Machine-learning estimates, not calculations

P4/mmm FePt(100)/Fm-3m BaSe(100) interface
functional: ML-predicted r2SCAN+rVV10
remark: this method failed a lab check: work of separation
ideal work of separation (W_sep): 1.16 J m-2

Im-3m Li(100)/I4/mmm Ba2ZrO4(001) interface
functional: ML-predicted r2SCAN+rVV10
remark: this method failed a lab check: work of separation
ideal work of separation (W_sep): 0.78 J m-2

Pmmn Cu3Sn(021)/Cmcm TiSi2(001) interface
functional: ML-predicted r2SCAN+rVV10
ideal work of separation (W_sep): 2.31 J m-2

P4/mmm BaNb4O6(001)/P2_1/m ZrSe3(001) interface
functional: ML-predicted r2SCAN+rVV10
remark: this method failed a lab check: work of separation
ideal work of separation (W_sep): 1.04 J m-2

LaInO3(010) with a TiAl(101) overlayer
functional: ML-predicted r2SCAN+rVV10
remark: this method failed a lab check: a work of adhesion's change between two substrates
separation work: 3.27 J m-2

Fm-3m LiBr(110)/Pnma LaYO3(001) interface
functional: ML-predicted r2SCAN+rVV10
ideal work of separation (W_sep): 0.79 J m-2

F-43m GaAs(111)B/P-3m1 AgScSe2(0001) interface
functional: ML-predicted r2SCAN+rVV10
ideal work of separation (W_sep): 1.34 J m-2

Pm-3m NdHg(100) on Pa-3 FeS2(100)
functional: ML-predicted r2SCAN+rVV10
remark: this method failed a lab check: work of separation
ideal work of separation (W_sep): 3.71 J m-2

P6_3/mmc CuS(0001)/Pm-3m HfRu(110) interface
functional: ML-predicted r2SCAN+rVV10
ideal work of separation (W_sep): 3.57 J m-2

Pm-3n V3Sn(110)/Pnma Ca2SiO4(100) interface
functional: ML-predicted r2SCAN+rVV10
remark: this method failed a lab check: work of separation
ideal work of separation (W_sep): 1.91 J m-2

Pnma Cr3C2(100)/Pnnm CrB4(100) interface
functional: ML-predicted r2SCAN+rVV10
ideal work of separation (W_sep): 6.44 J m-2

Imm2 Cu2SnTe3(121) on P63/mmc Cr2AlC(0001)
functional: ML-predicted r2SCAN+rVV10
ideal work of separation (W_sep): 2.56 J m-2

P-6m2 MoP(0001) on Pnma LaAsTe(001)
functional: ML-predicted r2SCAN+rVV10
remark: this method failed a lab check: work of separation
ideal work of separation (W_sep): 2.45 J m-2

P63/m Nb3Se4(10-10) on Pm-3m LaMg(110)
functional: ML-predicted r2SCAN+rVV10
ideal work of separation (W_sep): 1.66 J m-2

I4/m Ti4O5(100)/I4/mmm In(001) interface
functional: ML-predicted r2SCAN+rVV10
ideal work of separation (W_sep): 1.48 J m-2

P4/mmm FePt(101)/Pm-3m YAg(100) interface
functional: ML-predicted r2SCAN+rVV10
ideal work of separation (W_sep): 3.72 J m-2

Fm-3m YH2(110)/P4_132 Nb3Al2C(110) interface
functional: ML-predicted r2SCAN+rVV10
ideal work of separation (W_sep): 2.39 J m-2

R-3m Y2C(10-14)/Pm-3n Nb3Pt(100) interface
functional: ML-predicted r2SCAN+rVV10
ideal work of separation (W_sep): 3.03 J m-2

Fm-3m Cu(111)/Cmcm YGe3(010) interface
functional: ML-predicted r2SCAN+rVV10
ideal work of separation (W_sep): 2.58 J m-2

Fm-3m Pd(111)/Pnma PtSi(011) interface
functional: ML-predicted r2SCAN+rVV10
ideal work of separation (W_sep): 3.68 J m-2

I4/mcm Hf2Ge(112)/Fm-3m Au(100) interface
functional: ML-predicted r2SCAN+rVV10
ideal work of separation (W_sep): 3.8 J m-2

BiOCl(001) with a Ni(111) overlayer
functional: ML-predicted r2SCAN+rVV10
remark: this method failed a lab check: a work of adhesion's change between two substrates
separation work: 0.52 J m-2

F-43m ThNiSn(110)/P6_3mc BeO(0001)A interface
functional: ML-predicted r2SCAN+rVV10
ideal work of separation (W_sep): 1.88 J m-2

Pnnm NiSb2(110)/P6_3/mmc Ti3AlC2(0001) interface
functional: ML-predicted r2SCAN+rVV10
ideal work of separation (W_sep): 3.69 J m-2

RhSi(001) with a Ti(0001) overlayer
functional: ML-predicted r2SCAN+rVV10
remark: this method has passed no lab check, and failed one on pairs that react
separation work: 4.33 J m-2

Cmcm NbB(001) on P6/mmm ThIr5(11-21)
functional: ML-predicted r2SCAN+rVV10
ideal work of separation (W_sep): 5.31 J m-2

P6/mmm TaB2(10-11)/Fm-3m HoS(100) interface
functional: ML-predicted r2SCAN+rVV10
ideal work of separation (W_sep): 1.66 J m-2

P2_13 CoSi(100)/P6_3/mmc AuSn(10-10) interface
functional: ML-predicted r2SCAN+rVV10
ideal work of separation (W_sep): 1.77 J m-2

I4_1md NbAs(001)/P6_3/mmc Cd(10-11) interface
functional: ML-predicted r2SCAN+rVV10
ideal work of separation (W_sep): 2.9 J m-2

Fm-3m GeTe(110)/R-3m CdCN2(01-12) interface
functional: ML-predicted r2SCAN+rVV10
ideal work of separation (W_sep): 0.45 J m-2

P-3m1 ZrTe2(0001) on Pm-3m MgAg(110)
functional: ML-predicted r2SCAN+rVV10
ideal work of separation (W_sep): 0.94 J m-2

Pm-3m MgPd(100)/P-4m2 AlInP2(100) [zincblende (110)] interface
functional: ML-predicted r2SCAN+rVV10
remark: this method failed a lab check: work of separation
ideal work of separation (W_sep): 2.42 J m-2